1. Mg<sub>2</sub>InNbO<sub>6</sub> (space group Pnma, No. 62): ML-r2SCAN+U bulk modulus 157 GPa
2. amorphous SiO<sub>2</sub>–HfO<sub>2</sub> dielectric stack incorporating a layer of Ba–Sm–O with cation fractions of 75% Ba and 25% Sm: ML-r²SCAN (remark: a learned potential made the glass; this method failed a lab check; the HfO2 is largely crystalline) threshold shift -1.19 V
3. SrGd2BeO5 (space group Pna21), (210) surface: ML-r²SCAN surface energy 1.2 J/m2
4. CsBa<sub>3</sub>PbBi (space group Pmc2<sub>1</sub>, No. 26), (Pb_Ba + Ba_Pb) defect complex, charge: 0: ML-r2SCAN+rVV10 energy to exchange two nearby atoms 2.6 eV
5. GeAsSbSe glass (atomic ratio Ge:As:Sb:Se = 11:11:38:40): ML-r2SCAN+D3 (remark: a learned potential made the glass) formation energy -0.1 eV/atom
6. Al–Ca–Si–O glass (31.7 at.% Al, 6.1 at.% Ca, 2.8 at.% Si and 59.3 at.% O): ML-r2SCAN with HSE06's shift (remark: a learned potential made the glass; this method failed a lab check) estimated Tauc gap 5.7 eV
7. VH2 on Cd2SeTe(001): ML-r2SCAN with HSE06 band edges (remark: this method failed a lab check) electron barrier -0.1 eV
8. Ta<sub>2</sub>Se contact to single-layer HfSe<sub>2</sub>: ML-r2SCAN+rVV10 with HSE06 band edges (remark: this method failed a lab check) electron barrier 0.2 eV
9. CsCaPO<sub>4</sub> (space group P2<sub>1</sub>/m, No. 11): ML-r²SCAN (remark: without LO-TO splitting) highest zone-center phonon 1079 cm-1
10. Ti<sub>3</sub>N<sub>4</sub> (space group P2/c, No. 13): ML-r²SCAN bulk modulus 235 GPa
11. Sc<sub>2</sub>CoFe<sub>3</sub> (space group P6<sub>3</sub>/mmc, No. 194): ML-r²SCAN plasma frequency 3.0 eV
12. YScGe<sub>2</sub>O<sub>7</sub> (space group C2, No. 5), point defect Mn<sub>Sc</sub>: ML-HSE (remark: further charges may be stable) transition level above valence band (0/-1) 2.9 eV
13. RbB5O8 (space group P21/c), (001) surface, from the bulk band edges: ML-HSE ionization potential 8.5 eV
14. Ti<sub>0.6</sub>Zn<sub>0.4</sub>O<sub>1.6</sub> deposited on single-layer WS<sub>2</sub>: ML-r2SCAN with hybrid band edges (remark: a learned potential made the glass; this method failed a lab check) electron barrier 0.8 eV
15. MoSi<sub>2</sub>(110) contact to single-layer Sb<sub>2</sub>Te<sub>3</sub>: ML-r2SCAN+rVV10 unrelaxed work of separation 1.2 J/m²
16. MnCo<sub>2</sub>PtN (space group P4/mmm, No. 123), (103) surface plane: ML-r²SCAN work function 4.5 eV
17. AgMnScCl<sub>6</sub> (space group P4mm, No. 99): ML-r2SCAN+U+rVV10 hole mass 2.2 m_e
18. hexagonal LaBr<sub>3</sub>(10-11) with a face-centered cubic Ag(110) overlayer: ML-r2SCAN+rVV10 with HSE06 band edges (remark: this method failed a lab check) electron barrier 1.1 eV
19. Zr<sub>5</sub>V<sub>3</sub>Pt<sub>4</sub>Au<sub>3</sub> (space group P4mm, No. 99): ML-r²SCAN plasma frequency 2.7 eV
20. Re(10-10) contact to single-layer MoS<sub>2</sub>: ML-r2SCAN+rVV10 unrelaxed work of separation 1.9 J/m²
21. Ag<sub>3</sub>Co(CN)<sub>6</sub> (space group P-31m, No. 162), point defect S<sub>C</sub>: ML-r2SCAN with HSE06 band edges (remark: further charges may be stable) transition level above valence band (+1/0) 1.1 eV
22. Mg5CaTe6 (space group C2/m): ML-r2SCAN+rVV10 (remark: without LO-TO splitting) highest zone-center phonon 255 cm-1
23. Fm-3m BaF2(110) on P63/mmc BaAgP(10-10), fit 2: ML-r2SCAN+rVV10 with HSE06 band edges valence offset (film less substrate) -5.9 eV
24. Li<sub>2</sub>InGa<sub>2</sub> (space group P-4, No. 81): ML-r²SCAN resistivity at 300 K 22 μΩ cm
25. Si–Y–O–N glass (23.1 at.% Si, 14.8 at.% Y, 49.7 at.% O and 12.4 at.% N): ML-r²SCAN (remark: a learned potential made the glass) formation energy -2.9 eV/atom
26. In0.5625Al0.0625Ga0.375As/In0.8125Al0.1875P on In0.875Al0.125P(110): ML-HSE06 with spin–orbit coupling (remark: this method failed a lab check) electron barrier from the first layer into the second 0.4 eV
27. AgMg(110) on Sr-ended SrHfO3(101) (orthorhombic perovskite structure): ML-r2SCAN+rVV10 with HSE06 band edges electron barrier 2.2 eV
28. RbCo<sub>14</sub>Sn<sub>2</sub> (space group P4/mmm, No. 123), Rb vacancy hopping, path: the easiest: ML-r2SCAN on a learned potential's paths migration barrier 0.6 eV
29. VRh<sub>3</sub> deposited on 4H-SiC(0001): ML-r2SCAN with HSE06 band edges (remark: this method failed a lab check) electron barrier 1.8 eV
30. NaGaCr<sub>4</sub>O<sub>8</sub> (space group F-43m, No. 216): ML-r2SCAN+U formation energy -2.3 eV/atom
31. Immm Ti3B4(001) on P41212 SO2(101): ML-r2SCAN+rVV10 (remark: this method failed a lab check) work of separation 4.1 J/m²
32. BiMgO(AsO4) (space group P-1), (001) surface, from the bulk band edges: ML-r²SCAN ionization potential 6.5 eV